{"compound": "melt-quenched amorphous Si0.37P0.3Al0.19B0.14O1.985", "method": "ML-r²SCAN+rVV10", "remark": "a learned potential made the glass", "mass density (ρ) [g/cm^3]": 2.3}
{"compound": "melt-quenched amorphous Zr0.49Si0.21B0.3", "method": "ML-r2SCAN", "remark": "a learned potential made the glass", "mass density (ρ) [g/cm^3]": 5.6}
{"compound": "melt-quenched amorphous ZrHfLaOxNy (Zr:Hf:La = 88:8:4, O:N = 40:60)", "method": "ML-r²SCAN+rVV10", "remark": "a learned potential made the glass", "mass density (ρ) [g/cm^3]": 6.0}
{"compound": "melt-quenched amorphous Hf0.53Si0.4Al0.07O1.965", "method": "ML-r²SCAN+rVV10", "remark": "a learned potential made the glass", "mass density (ρ) [g/cm^3]": 6.0}
{"compound": "melt-quenched amorphous AlHfKOxNy (Al:Hf:K = 42:30:28, O:N = 54:46)", "method": "ML-r²SCAN+rVV10", "remark": "a learned potential made the glass", "mass density (ρ) [g/cm^3]": 5.2}
{"compound": "melt-quenched amorphous Ge0.04Sb0.52Te0.14Se0.3", "method": "ML-r²SCAN+rVV10", "remark": "a learned potential made the glass", "mass density (ρ) [g/cm^3]": 5.6}
{"compound": "melt-quenched amorphous Ni–N (60 at.% Ni and 40 at.% N)", "method": "ML-r2SCAN", "remark": "a learned potential made the glass", "mass density (ρ) [g/cm^3]": 6.3}
{"compound": "amorphous Ge11Sn8Si8Te73", "method": "ML-r²SCAN+rVV10", "remark": "a learned potential made the glass", "mass density (ρ) [g/cm^3]": 5.4}
{"compound": "melt-quenched amorphous Si0.46Ti0.3Y0.24O1.88", "method": "ML-r²SCAN+rVV10", "remark": "a learned potential made the glass", "mass density (ρ) [g/cm^3]": 3.5}
{"compound": "a-Mn0.56Co0.27B0.17", "method": "ML-r2SCAN", "remark": "a learned potential made the glass", "mass density (ρ) [g/cm^3]": 6.8}
{"compound": "amorphous Ag48In42Ge10 oxide", "method": "ML-r²SCAN+rVV10", "remark": "a learned potential made the glass", "mass density (ρ) [g/cm^3]": 6.9}
{"compound": "amorphous Si51Al49 oxynitride with 50% N", "method": "ML-r²SCAN+rVV10", "remark": "a learned potential made the glass", "mass density (ρ) [g/cm^3]": 3.0}
{"compound": "amorphous Hf35Ni33Zr32 oxide", "method": "ML-r²SCAN+rVV10", "remark": "a learned potential made the glass", "mass density (ρ) [g/cm^3]": 7.3}
{"compound": "melt-quenched amorphous SiTiOxNy (Si:Ti = 55:45, O:N = 61:39)", "method": "ML-r²SCAN+rVV10", "remark": "a learned potential made the glass", "mass density (ρ) [g/cm^3]": 3.3}
{"compound": "melt-quenched amorphous SiCaOxNy (Si:Ca = 79:21, O:N = 29:71)", "method": "ML-r²SCAN+rVV10", "remark": "a learned potential made the glass", "mass density (ρ) [g/cm^3]": 2.9}
{"compound": "melt-quenched amorphous Zr0.67Ba0.25In0.08O1.71", "method": "ML-r²SCAN+rVV10", "remark": "a learned potential made the glass", "mass density (ρ) [g/cm^3]": 5.4}
{"compound": "melt-quenched amorphous In0.17Ge0.33Te0.15S0.35", "method": "ML-r²SCAN+rVV10", "remark": "a learned potential made the glass", "mass density (ρ) [g/cm^3]": 4.7}
{"compound": "amorphous Mg54Al46 oxide", "method": "ML-r²SCAN+rVV10", "remark": "a learned potential made the glass", "mass density (ρ) [g/cm^3]": 3.0}
{"compound": "amorphous Si68Sr32 oxynitride with 42% N", "method": "ML-r²SCAN+rVV10", "remark": "a learned potential made the glass", "mass density (ρ) [g/cm^3]": 3.4}
{"compound": "amorphous Co85P6Fe9", "method": "ML-r2SCAN", "remark": "a learned potential made the glass", "mass density (ρ) [g/cm^3]": 8.6}
{"compound": "a-Al0.68Si0.32", "method": "ML-r2SCAN", "remark": "a learned potential made the glass", "mass density (ρ) [g/cm^3]": 3.4}
{"compound": "melt-quenched amorphous Hf0.75Y0.14B0.11O1.875", "method": "ML-r²SCAN+rVV10", "remark": "a learned potential made the glass", "mass density (ρ) [g/cm^3]": 8.3}
{"compound": "melt-quenched amorphous Fe0.53Si0.26B0.21", "method": "ML-r2SCAN", "remark": "a learned potential made the glass", "mass density (ρ) [g/cm^3]": 6.3}
{"compound": "melt-quenched amorphous W0.54B0.35N0.11", "method": "ML-r2SCAN", "remark": "a learned potential made the glass", "mass density (ρ) [g/cm^3]": 15.0}